In0.5625Al0.4375P/Cd0.4375Mg0.5625Se on InP(001) by ML-HSE06 + spin-orbit coupling (remark: this method failed a lab check) => Ec(Cd0.4375Mg0.5625Se) - Ec(In0.5625Al0.4375P) -0.25 eV